Output of a DFT surrogate (not simulated directly):

ML-r2SCAN predicts that the (121) face of Mg4MnO5 (space group I4/m, tetragonal) has a surface energy of 1.08 J/m2.